Calculated results with some random noise added

| Crystal | Symmetry | Case | Theory | Remark | Result |
|---|---|---|---|---|---|
| wurtzite GaN | - | nearest-neighbor pair of substitutional Sn on the Ga sublattice and Fe on the Ga site | approximate HSE06 | - | energy of the +1/0 transition above the valence band top 2.3 eV |
| Hf0.5Zr0.5O2 in hafnia's polar orthorhombic form, with Hf and Zr in alternate (001) planes | - | Sr occupying one Hf site adjacent to a single C atom replacing O | approximate HSE06 | - | 0/-1 level, VBM-referenced 3.57 eV |
| zinc-blende GaP | F-43m | S_P-V_P pair | approximate HSE06 | S_P–v_P can rearrange into a lower defect; v_P can rearrange into a lower defect | energy gain upon S_P(+1) + v_P(+1) → S_P–v_P(+2) -0.18 eV |
| diamond (C) | - | O at a site normally held by C adjacent to substitutional O on the C site | approximate HSE06 | - | fixed-charge binding energy (q = +2) 4.38 eV |
| BN | - | Ag interstitial carrying total charge 0, hexagonal, unpaired electrons: 1 | approximate r2SCAN | - | migration barrier (within the (0 0 1) plane) 0.02 eV |
| monoclinic HfO2 | - | S on O's site next to interstitial N | approximate HSE06 | S_O–N_i(+3) can rearrange into a lower defect; S_O–N_i can rearrange into a lower defect; N_i can rearrange into a lower defect; a level of S_O–N_i may be missing | energy lowering upon pairing, S_O(+2) + N_i(+1) → S_O–N_i(+3) 1.09 eV |
| bixbyite In2O3 | Ia-3 | F on O's site next to interstitial H | approximate HSE06 | - | binding energy (positive if they attract) (F_O(+1) + H_i(+1) → F_O–H_i(+2)) -0.42 eV |
| AlAs | - | Ta interstitial carrying total charge +2, zinc-blende, unpaired electrons: 3 | approximate HSE06 | If the spin changes on the way, to 1 unpaired electrons, the barrier in r2SCAN could be as low as 2.27 eV; If the spin changes on the way, to 1 unpaired electrons, the barrier in HSE06 could be as low as 2.34 eV | rate-limiting migration barrier (in all three dimensions) 2.96 eV |
| 2H-AlN | - | Ga on Al's site next to Y on Al's site | approximate HSE06 | at or just beyond a band edge in HSE06 | E(0/-1) − E_VBM 5.86 eV |
| diamond cubic Si | Fd-3m | S on the Si site beside P at a Si site | approximate HSE06 | - | reaction energy gain for P_Si(+1) + S_Si(0) → P_Si–S_Si(+1) 0.91 eV |
| Co | P63/mmc | migration of interstitial N, hcp | approximate r2SCAN | - | kinetic barrier to long-range diffusion (within the (0 0 1) plane) 1.3 eV |
| quartz (SiO2) | P3221 | Hf substituting for Si and an extra H atom between lattice sites on neighbouring sites | approximate HSE06 | - | reaction energy gain for Hf_Si(0) + H_i(+1) → Hf_Si–H_i(+1) 0.07 eV |